| formula | symmetry | case | method | remark | result |
|---|---|---|---|---|---|
| Al3Sc(111) on LaScO3(010) (orthorhombic perovskite structure) | - | - | ML-r2SCAN+rVV10 with HSE06 band edges | - | electron barrier 2.31 eV |
| CeHIBr | P-3m1 | - | ML-r2SCAN+rVV10 | - | hole mass 21.5 m_e |
| BaAg3Au8 | R3m | - | ML-r²SCAN | - | plasma frequency 4.45 eV |
| TlAg4S3 | P4/mmm | - | ML-r²SCAN | - | estimated band gap 0.00 eV |
| Sr2Mn2OTe2F2 | I4/mmm | migration of the F vacancy, ion charge: -1, path: the easiest | ML-r2SCAN on a learned potential's paths | - | migration barrier 0.70 eV |
| Zn2GePd2S5 | Cmmm | - | ML-r2SCAN+rVV10 | without LO-TO splitting | highest zone-center phonon frequency 382 cm⁻¹ |
| Sc2Cu9BiSe8 | R-3m | - | ML-r²SCAN | - | formation energy -0.52 eV per atom |
| Cu27Pb2Sn24Sb4 | R-3m | - | ML-r²SCAN | - | plasma frequency 4.73 eV |
| junction between Ga0.625In0.375As and In0.6875Al0.25Ga0.0625As0.9375P0.0625, (110) orientation, at the in-plane lattice constant of GaSb | - | - | ML-HSE06 with spin–orbit coupling | this method failed a lab check | electron barrier from the first layer into the second 0.33 eV |
| Sc2TiCo4S9O5 | P21/m | - | ML-r2SCAN+U | - | formation energy -1.51 eV per atom |
| Pb5Hf3Ti2O15 | Cm | - | ML-r²SCAN | - | estimated band gap 3.00 eV |
| Sb2O3 | P31c | (11-20) surface, from the bulk band edges | ML-r²SCAN | - | ionization potential 5.66 eV |
| amorphous Ti31Nb31Lu25Si13 oxide | - | - | ML-r²SCAN | a learned potential made the glass | static dielectric constant 18.1 |
| Ba4Fe6O13 | I-43m | - | ML-r2SCAN+U+rVV10 | - | estimated band gap 2.82 eV |
| CsPd(SO4)2 | P-1 | - | ML-r²SCAN | - | mean electron effective mass 6.2 electron masses |
| Ba3Al2As4 | Pnma | - | ML-r2SCAN and r2SCAN+rVV10 | - | static dielectric constant 17.7 |
| junction between GaAs and Ge0.59375Si0.40625, (110) orientation, at the in-plane lattice constant of Ge | - | - | ML-HSE06 with spin–orbit coupling | this method failed a lab check | electron barrier from the first layer into the second -0.09 eV |
| Li5PaO5 | C2/m | - | ML-r²SCAN | - | mean electron effective mass 8.0 electron masses |
| Zn16GeSi7O32 | Cm | - | ML-HSE | - | electronic permittivity 2.94 |
| MgGaB6 | Cmce | - | ML-r²SCAN | - | electronic permittivity by r2SCAN 10.0 |
| Ag(001)/quartz-type SiO2(0001) interface | - | - | ML-r2SCAN+rVV10 with HSE06 band edges | - | electron barrier 1.93 eV |
| Sc4HfN4 | C2/m | - | ML-GGA-PBEsol | - | resistivity at 300 K 18.2 μΩ cm |
| Y5Sn3(11-22) surface | P6_3/mcm | - | ML-r²SCAN | - | work function 3.43 eV |
| ZrSe2 monolayer in contact with Zn(0001) | - | - | ML-r2SCAN+rVV10 with HSE06 band edges | this method failed a lab check | electron barrier 0.25 eV |